# Estimates from a network trained on simulations for real and hypothetical materials

Calculations on the γ-Mg$_2$GeO$_4$(110)/cubic SrF$_2$(110) interface with ML-r²SCAN+rVV10 yield an interface dipole of 2.07 eV.
Calculations on the rhombohedral CuInO$_2$(11$\bar{2}$0)/cubic Si(100) interface, fit 2 with ML-r²SCAN+rVV10 yield an interface dipole of -1.00 eV.